Values estimated by a neural network for possibly hypothetical materials:

With ML-r2SCAN, we obtain for Lu/ZnO(0001) an interface energy of -7.1 J/m².
Calculations on the AlNH3F3 bilayer with ML-r2SCAN+rVV10 (remark: this method failed a lab check) yield a work of separation of 0.58 J/m².
With ML-r2SCAN, we obtain for C5H3NO3S in Pna21 (at a temperature of 300 K) an isotopically pure lattice thermal conductivity of 1.5 W/(m K).
With ML-HSE06, we obtain for HoMnPS in P21/m an electronic permittivity of 9.
With ML-r2SCAN with hybrid band edges, we obtain for amorphous Si0.7Sn0.3O2 on Ge (remark: a learned potential made the glass; this method failed a lab check) an electron barrier of 1.9 eV.
With ML-r2SCAN, we obtain for a-Ni52Co19B29 (remark: a learned potential made the glass) a density of 8.1 g/cm³.
Calculations on a native Si interstitial (Si_i) in BeSiAs2 in I-42d (at the defect's most favorable μ limit) with ML-r2SCAN with HSE06 band edges (remark: further charges may be stable) yield a formation energy with Fermi level in mid gap of 4.5 eV.
With ML-HSE06, we obtain for Y2HgPb in F-43m an estimated band gap of 0.0 eV.
Calculations on ZnMg4Pt in F-43m with ML-HSE06 yield an estimated band gap of 0.0 eV.
Calculations on Sc3GaPd5Se3S10 in C2/m with ML-r2SCAN yield a bulk modulus of 62 GPa.
With ML-r2SCAN, we obtain for Li2PbMg3O6 in C2/m a hole mass of 2.4 m_e.
With ML-r2SCAN+rVV10, we obtain for Au(111) deposited on Al-terminated Ta2AlC(0001) (remark: this method failed a lab check) a work of separation of 3.3 J/m².
With an ML model of the study of adsorption in HSE06+D4 (starting from r2SCAN+rVV10's structures), we obtain for a (121) slab of Al6FeP6N3 in P-1 an adsorption energy of S by HSE06+D4 of -1.4 eV.
With ML-r2SCAN, we obtain for FeSb2S4 in Cm (remark: without LO-TO splitting) a highest zone-center phonon frequency of 338 cm⁻¹.
Calculations on amorphous Hf55Mg31Ti14 oxide with ML-r2SCAN+rVV10 (remark: a learned potential made the glass) yield a formation energy of -3.5 eV/atom.
Calculations on LaMgSiPS6 in P1 (temperature: 300) with ML-r2SCAN yield a mean lattice thermal conductivity with one isotope of each element at 300 K by the Boltzmann equation in r2SCAN of 1.5 W/(m K).